Surrogate-model predictions

## m-HfO2, Ni atom at an interstitial site beside a Mn atom occupying a Hf site
ML-HSE06 results
complex binding energy, Mn_Hf(0) + Ni_i(+2) → Mn_Hf–Ni_i(+2): 0.81 eV